* orthorhombic Sc3TaV10W3S (space group Pmmm): ML-r²SCAN highest plasma frequency 2.91 eV
* tetragonal YCa4Al5 (space group P4/mmm): ML-r²SCAN highest plasma frequency 4.93 eV
* orthorhombic Sn2SbAs2Pt2Au8 (space group Pmm2): ML-r²SCAN highest plasma frequency 5.41 eV
* orthorhombic MgNi5P2 (space group Immm): ML-r²SCAN highest plasma frequency 3.77 eV
* monoclinic AgTa2Te4 (space group Pm): ML-r²SCAN highest plasma frequency 2.87 eV
* tetragonal ZrNbGa (space group P4/nmm): ML-r²SCAN highest plasma frequency 5.16 eV
* tetragonal CaSn2Sb (space group P4/mmm): ML-r2SCAN+rVV10 highest plasma frequency 7.38 eV
* Mg6PdGa3 (space group P21/m): ML-r²SCAN highest plasma frequency 5.24 eV